About these data: all values are estimated by a machine-learned model of the named method and are neither calculated nor measured. Some random noise has been added.

With ML-predicted HSE06, the complex binding energy (neutral defects, isolated defects minus complex) for Cl on O's site next to interstitial Ag in β-Ga2O3 (C2/m) is -0.8 eV.
System: an interface between HfSi (FeB type) and SiGe(110) containing interstitial vanadium (remark: an idealized interface); functional: ML-predicted r²SCAN; segregation energy (minimum dopant energy over interface sites minus its energy within the semiconductor): about -3.2 eV.
The predicted binding energy E$_b$ (neutral defects, > 0 is attractive) for a defect pair of W on the Ge site and W on the Ge site in zinc-blende SiGe (F$\bar{4}$3m, chemically ordered alloy), using ML-predicted HSE06, is about 0.62 eV.
The bulk-to-interface segregation energy that ML-predicted r²SCAN assigns to Se on the Si sublattice located at the Si(111)/YGe (CrB type) boundary (remark: an idealized interface) is -2.3 eV.
Question: For Re(0001) bonded to WO3(010) with 9.0 atoms/nm² of Si in between (remark: not checked against measurements), what is the impurity-modified work of separation in ML-predicted r²SCAN? Answer: 1.0 J m-2.
Note that the ML-predicted r²SCAN relaxed work of separation (impurity left on the energetically preferred surface) for the NiAl(110)/LaAlO3(10-10) junction incorporating Cl impurities at 1.1e15 cm⁻² (remark: not checked against measurements) is 0.27 J m-2.
Checked the ML-predicted HSE06 binding energy (energy cost of separating the pair) for neutral pair from neutral constituents for the Fe–Cr complex (Fe(Ge)–Cr(Ge)) in α-germanium and got 1.7 eV.
In ML-predicted HSE06, the E_b (neutral pair from neutral constituents, positive if bound) associated with the H interstitial complexed with the Cl interstitial in α-quartz GeO2 is 4.5 eV.
For reference, the ML-predicted r²SCAN best-site segregation energy for vanadium at an interstitial site in the interfacial region of NiGe/Si(100) (remark: an idealized interface) is -2.0 eV.
For a single CS3V defect in germanium, the ML-predicted HSE06 total complex binding energy (summed formation energies of the neutral constituents minus that of the neutral cluster) is about 7.2 eV.
If ML-predicted r²SCAN is used for the Ag interstitial at the GdSi2/Si(110) interface (remark: an idealized interface), the resulting dopant segregation energy (best interface site relative to the semiconductor interior, negative if the interface is preferred) is -2.3 eV.
